Predictions of a model fitted to DFT.

compound & space group & system & theory & remark & result \\
\hline
(10-11) Fe3Pd surface & P-3m1 & - & ML-r2SCAN & - & specific surface energy 2.1 J/m^2 \\
AgMg2AlSe4 & I-42m & Cr on Mg's site & ML-r²SCAN+rVV10 with HSE06 band edges & further charges may be stable & (+1/0) thermodynamic transition level above the valence band edge 0.8 eV \\